PtZr2Cu6 (space group P6/mmm); ML-r2SCAN; reflectance at 650 nm: 60.4 %
La15Zn8PdPt9 (space group R3m, rhombohedral); ML-r2SCAN; reflectance at 650 nm: 60.5 %
BaAu10In (space group Pmmm, orthorhombic); ML-r2SCAN; reflectance at 650 nm: 63.2 %
Cr2Mo (space group P42/mnm, tetragonal); ML-r2SCAN; reflectance at 650 nm: 63.0 %